ZnSr3Ge5O14 (P321, trigonal) by ML-DFT-r2SCAN => elastic modulus 112 GPa
Mg9Cu2S10 (P-3m1, trigonal) by ML-DFT-r2SCAN => elastic modulus 124 GPa
Ca4Zr6B5Ru30 (Fm-3m, cubic) by ML-DFT-r2SCAN => elastic modulus 231 GPa
Mn2Na4Si3S10 (Pca21, orthorhombic) by ML-r²SCAN+U => elastic modulus 34.6 GPa